## B$_{2}$BeMg$_{2}$Rh$_{5}$ (P4/mbm)
ML-r2SCAN results
Drude plasma frequency: 4.81 eV

## Fe(110)/BeO(11−20) interface
ML-r2SCAN+rVV10 with HSE06 band edges results
n-type SBH: 4.96 eV

## Li$_{2}$O(111) (Fm-3m)/RbPrSe$_{2}$(10-14) (R-3m) junction
ML-r2SCAN+rVV10 results
remark: this method failed a lab check
separation work: 0.42 J m-2

## CdF$_{6}$K$_{2}$Pd (P6$_{3}$/m)
ML-r2SCAN results
estimated electronic band gap: 2.15 eV

## Co8EuP5 (Pmmn)
ML-r2SCAN results
formation energy per atom: -0.64 eV/atom

## O$_{8}$Si$_{3}$Ti (Immm), silicon vacancy (V$_{\mathrm{Si}}$)
ML-HSE06 results
remark: further charges may be stable
(+1/0) defect level above the top of the valence band: 0.73 eV

## CdGeHf$_{5}$Sb$_{2}$ (Cmcm), (312) slab
ML-r2SCAN results
workfunction: 4.01 eV

## a-IGZO (Ga:In:Zn = 46:42:12)
ML-r2SCAN+rVV10 results
remark: a learned potential made the glass
E: 109 GPa

## CaCu$_{3}$Sn$_{2}$ (P6/mmm)
ML-r2SCAN results
bulk resistivity at room temperature: 15.9 μΩ·cm

## a-Ta$_{11}$Ge$_{10}$Nb$_{6.4}$Zr$_{3}$O$_{69.6}$
ML-r2SCAN+rVV10 results
remark: a learned potential made the glass
per-atom formation energy: -2.63 eV/atom

## ML PdSe$_{2}$ contacted by MoSi$_{2}$(110)
ML-r2SCAN+rVV10 results
work of separation without relaxation: 2.11 J m-2

## Cs2Mn2PdSe4 (Fmmm)
ML-r2SCAN+rVV10 results
formation energy per atom: -1.02 eV/atom

## TiP2O7 (I212121)
ML-r2SCAN+U results
G-modulus: 58 GPa

## monolayer ZrSe2 on TaN(100)
ML-r2SCAN+rVV10 results
work of separation without relaxation: 1.69 J m-2

## F$_{5}$OV$_{2}$ (P1)
ML-r2SCAN+U and HSE06 results
clamped-ion dielectric permittivity ε(∞): 2.99

## Ga$_{2}$MgN$_{4}$Sn (I-4), (110) slab
an ML model of the study of adsorption in HSE06 (starting from r2SCAN+rVV10's structures) results
E$_{ad}$ of O using HSE06: 1.72 eV